None of the values below was calculated or measured; each is a machine-learned estimate of what the named method would yield. Some random noise has been added.

With exchange and correlation described by estimated DFT-HSE06, the attachment energy (one extra neutral interstitial joining a neutral cluster, positive if bound) for the vacancy-centred C4V cluster in Ge with the Pd interstitial attached is about 2.4 eV.
Here the film-substrate work of separation (including relaxation, with the impurity remaining on the surface where it is more stable) for Ni(001) in contact with O-terminated PtCoO2(0001) (delafossite type) across an interface containing 8.3 Mg atoms per square nanometre (remark: this method has passed no lab check, and failed one on pairs that react) is given by estimated r2SCAN+rVV10 as 4.3 J m-2.
Property: work of separation (relaxed separated slabs minus the joined interface, per unit area, with the impurity on its preferred side); system: VB(111) (CrB type) coated with Au(001), with 11.4 atoms/nm² of F at the boundary (remark: this method has passed no lab check, and failed one on pairs that react); estimated r2SCAN+rVV10 value: 0.5 J m-2.
The estimated DFT-r2SCAN interface segregation energy (lowest-energy interface site minus semiconductor bulk site) for an extra S atom between lattice sites where Rh meets Si(111) (remark: an idealized interface) is -1.7 eV.
Here the E_b (> 0 is attractive) for neutral defects for a nearest-neighbor V_{Si}–Na_{Si} pair in diamond cubic silicon is given by estimated DFT-HSE06 as 3.2 eV.
Note that the estimated DFT-HSE06 binding energy of the complex (neutral pair from neutral constituents, > 0 is attractive) for an Y$_\text{Hf}$-Mn$_\text{i}$ pair in ordered Hf$_{0.5}$Zr$_{0.5}$O$_2$ (Pc, an ordered alloy) is 4.9 eV.
In this work, the binding energy (positive means attraction) for neutral defects for Ni on Al's site next to Se on O's site in α-Al2O3 (R-3c) at the estimated DFT-HSE06 level is 1.84 eV.
Result for Co on Si's site next to In on Hf's site in HfSiO4 (I41/amd), estimated DFT-HSE06 level, pairing energy (energy released on pairing) for neutral pair from neutral constituents: 0.87 eV.
The binding energy (positive if they attract) (between neutral defects) obtained with estimated DFT-HSE06 for an In-site vacancy complexed with interstitial Ni (V(In)–Ni(i)) in cubic indium oxide is 6.99 eV.
We consider the Ti-Nb pair (Ti_i–Nb_i) in monoclinic zirconia, for which the estimated DFT-HSE06 pairing energy for neutral pair from neutral constituents (isolated defects minus complex) is about 0.1 eV.
